Task: estimate the ML-r²SCAN result for SrMg2Si2 (Cmc21).
Answer: resistivity ρ at 300 K 51 μΩ-cm

Q: What does ML-r²SCAN give for GeNi3Sc3Te17 (No. 139)?
A: The resistivity ρ at 300 K is 75 μΩ-cm.

Task: estimate the ML-PBEsol result for Gd3Ag3Bi4Sb2 (C2).
Answer: resistivity ρ at 300 K 45.7 μΩ-cm

Task: estimate the ML-r²SCAN result for BiFe2O (No. 141).
Answer: resistivity ρ at 300 K 58 μΩ-cm

Task: estimate the ML-r²SCAN result for CaGe4In4La7 (No. 166).
Answer: resistivity ρ at 300 K 168 μΩ-cm

Task: estimate the ML-PBEsol result for Ba2Ni (No. 174).
Answer: resistivity ρ at 300 K 83 μΩ-cm

Task: estimate the ML-PBEsol result for Zr3Pd2 (P4/mbm).
Answer: resistivity ρ at 300 K 122 μΩ-cm

Q: What does ML-r²SCAN give for Cu2Pt5W (No. 71)?
A: The resistivity ρ at 300 K is 19.3 μΩ-cm.

Q: What does ML-PBEsol give for Co3Fe3W2 (No. 212)?
A: The resistivity ρ at 300 K is 64 μΩ-cm.

Task: estimate the ML-r²SCAN result for Co2FeTi3 (No. 164).
Answer: resistivity ρ at 300 K 16.1 μΩ-cm

Task: estimate the ML-r²SCAN result for BaInNi6Se10 (No. 189).
Answer: resistivity ρ at 300 K 119 μΩ-cm

Q: What does ML-r²SCAN give for HfSi (Pnma)?
A: The resistivity ρ at 300 K is 18.7 μΩ-cm.